Estimates, from a fitted model

ML-estimated volume modulus [GPa]
Mn₂.₄₃Fe₀.₄₇Ba₀.₀₉Ca₀.₀₃Al₁.₉₈Si₃O₁₂, 176
Mg₃As₂O₈, 82
SnOsSe4, 45.5
H₂Sb₃O₈, 95
Ga₀.₈Bi₁.₂Te₁.₇₅Se₁.₁₉, 35.6
Ba₂YO₃Cl, 70
MgH₂C₂N₄, 32.6
intermetallic Y₂InNi₂ (space group Immm), 80